Estimates, from a fitted model

ML-estimated formation enthalpy [eV/atom]
Gd1.97U2.03O6.91: -3.8
Y2.9Th0.1Fe5O12: -2.6
NaRb2PuCl6: -2.3
KUGe2N5: -0.66
ThGa3: -0.54
NpPdSe3: -1.1
ThMgH8Br2O6: -1.7
UGeWO8: -2.4
ThCO4: -2.9
U2GeH4O10: -2.2
InAl2UP2Sb3: -0.52
USb3: -0.48
CsPu2MoAsO10: -2.6
NpGa13: -0.18
Pu3Ni: -0.26
PaP: -1.4